A fitted model's guesses for materials that may not exist (not simulated directly):

BiMn₆Te₈ in Fm3̄m, no. 225 by ML-r²SCAN => μ0M 0.751 T
Pt₂RhS₆ in P1̄, no. 2 by ML-r2SCAN+rVV10 => elastic constant C66 21.7 GPa
NiPoTeO6 in P42nm, at 300 K by ML-r²SCAN => percentage of the inverse lifetime of heat-carrying phonons due to four-phonon collisions 4.73
CaMnAs₂ in Fmm2, no. 42 by ML-r²SCAN => elastic constant C66 31.5 GPa
In₇Ga₄Ag₂Au₃O₁₉ in P1, no. 1, T/K = 300 by ML-r²SCAN => median heat-carrier speed 2.21 km/s
CsCrPbBr₆ in P312, no. 149 by ML-r2SCAN+U+rVV10 => density 4.11 g/cm3
Y₃MnPd₁₂ in Fdd2, no. 43 by ML-r²SCAN => worst-axis ρ0λ 25.2 ×10⁻¹⁶ Ω m²
CeGdB₄Ru₄ in P2₁/m, no. 11 by ML-r²SCAN => spectral width of the hyperbolic regime 0.000 eV
NaSb(PO₄)₂ in R3̄, no. 148 by ML-r²SCAN => frequency of the highest phonon mode 1259 cm⁻¹
AgBaGaSe3 in Cm by ML-HSE06 => estimated band-gap energy (incl. SOC) 1.16 eV
C15 NpRu₂ by ML-r²SCAN => spin polarization of the density of states at the Fermi level 50 %
a-Al₁₄.₆Hf₁₃.₄La₉.₃O₆₂.₇ by ML-r2SCAN+rVV10 (remark: a learned potential made the glass) => mean number of nearest neighbours around a cation 5.79
Ca3Y6VFe8Cu8 in R3m by ML-r²SCAN => elastic constant C33 119 GPa
GaFe₁₈Co₆Ni₃Mo₃ in Fmmm, no. 69 by ML-r²SCAN => square root of the mean-square Fermi velocity 2.81 ×10⁵ m/s
NaSrBi in P6̄2m, no. 189 by ML-r2SCAN+rVV10 => density of states effective mass for electrons 0.078 m_e
CuC₆O₄N₆H₄ in P2₁/c, no. 14 by ML-r2SCAN+rVV10 and r2SCAN => elastic constant C66 10.4 GPa